Rough figures, taken from calculations and perturbed at random

wurtzite AlN (P63mc, No. 186), vacancy on the nitrogen sublattice neighboring magnesium incorporated on the aluminum sublattice; approximate HSE06; binding energy (positive if they attract) (Mg_Al(-1) + v_N(-1) → Mg_Al–v_N(-2)): 0.19 eV
o-HfO2 (Pca21, No. 29), tantalum incorporated on the hafnium sublattice neighboring nitrogen incorporated on the oxygen sublattice; approximate HSE06; transition level below conduction band (+3/+2): 4.77 eV
3C-SiC (F-43m, No. 216), Ru(i) migration, 2+ charge state; approximate HSE06; migration barrier (in all three dimensions): 3.39 eV
wurtzite GaN (P63mc, No. 186), sulfur incorporated on the nitrogen sublattice neighboring arsenic incorporated on the nitrogen sublattice; approximate HSE06; binding energy (positive if they attract) (As_N(+1) + S_N(+1) → As_N–S_N(+2)): -0.59 eV